Estimates, from a fitted model

For each compound: ML-estimated high-frequency dielectric constant; ML-estimated Debye temperature [K]
Ba₉SiZn₂Au₂O₁₆ | 4.02 291
Sn₀.₂₆SePb₀.₇₄ | 26.1 178
PbS2 | 10.9 206
W₆HfK₈O₂₄ | 3.18 265
Si₀.₂₇₉Zr₀.₆₅₁Se₂ [P3̄m1, #164] | 9.3 213
MnCr₁.₇S₀.₃O₄ | 4.59 547
Mg₂Cs₇Cl₁₁ | 2.54 158
GaO₂ | 3.64 580
BF₉Mo | 2.05 226
WMo₂ZnO₁₀ | 4.15 315
Pb₀.₈₈Sn₀.₁₂Se | 24.8 173
HgTm₂O₄ | 4.22 279
PbZr₀.₁Ti₀.₉O₃ | 5.8 313
Al₁₂Mg₂Ba₂S₂₂ | 4.56 330
CuSb₂Se₆ | 15.0 186
SnAs₂Se₆ [R3, #146] | 10.7 173